# Estimates from a network trained on simulations for real and hypothetical materials

AlPSZn (space group R3m, no. 160) by ML-r²SCAN -> maximum effective transverse piezoelectric stress constant of a clamped thin film 0.06 C/m2
As2CoIn (space group I-42d, no. 122) by ML-r²SCAN+rVV10 and r²SCAN -> maximum effective transverse piezoelectric stress constant of a clamped thin film 0.14 C/m2
MgHgSn2P4 (space group I-4) by ML-r²SCAN+rVV10 and r²SCAN -> maximum effective transverse piezoelectric stress constant of a clamped thin film 0.16 C/m2
ZnIn3AsS4 (space group P1) by ML-r²SCAN+rVV10 and r²SCAN -> maximum effective transverse piezoelectric stress constant of a clamped thin film 0.30 C/m2
BaCaAl2Si2N6 (space group P1) by ML-r²SCAN -> maximum effective transverse piezoelectric stress constant of a clamped thin film 0.7 C/m2
CrK3MnO8 (space group R3m, no. 160) by ML-r²SCAN -> maximum effective transverse piezoelectric stress constant of a clamped thin film 0.09 C/m2
Cd5Te4Se (space group R3m) by ML-r²SCAN+rVV10 and r²SCAN -> maximum effective transverse piezoelectric stress constant of a clamped thin film 0.11 C/m2
SrIn2O3F2 (space group P31m) by ML-r²SCAN -> maximum effective transverse piezoelectric stress constant of a clamped thin film 0.8 C/m2
GaAlO2 (space group Ima2) by ML-r²SCAN -> maximum effective transverse piezoelectric stress constant of a clamped thin film 0.8 C/m2
AgAlCdTe3 (space group P-4, no. 81) by ML-r²SCAN+rVV10 and r²SCAN -> maximum effective transverse piezoelectric stress constant of a clamped thin film 0.13 C/m2
CaMgP4Sn2 (space group I-4, no. 82) by ML-r²SCAN+rVV10 and r²SCAN -> maximum effective transverse piezoelectric stress constant of a clamped thin film 0.7 C/m2
OS3W2 (space group Pm, no. 6) by ML-r²SCAN+rVV10 and r²SCAN -> maximum effective transverse piezoelectric stress constant of a clamped thin film 0.25 C/m2